LaNiO3 (Cm) by ML-r2SCAN -> shear modulus G 74 GPa